Machine-learning estimates, not calculations

With ML-estimated HSE06, we obtain for a pair made of an arsenic dopant on an yttrium site and a strontium dopant on an yttrium site in cubic O3Y2 (remark: shallow levels aren't counted) a transition level above valence band (+1/-1) of 2.96 eV. With estimated HSE06, we obtain for a pair made of a cadmium dopant on a hafnium site and a magnesium dopant on a silicon site in HfO4Si (I41/amd) (remark: shallow levels aren't counted) a transition level above valence band (+1/0) of 0.5 eV. With ML-HSE06, we obtain for a pair made of a carbon dopant on an oxygen site and antisite magnesium on the oxygen sublattice in B1 MgO (remark: shallow levels aren't counted) a transition level above valence band (-3/-4) of 6.3 eV. With estimated HSE06, we obtain for a pair made of a hafnium dopant on a gallium site and an interstitial hydrogen atom in wurtzite GaN (remark: shallow levels aren't counted) a transition level above valence band (+2/0) of 2.1 eV.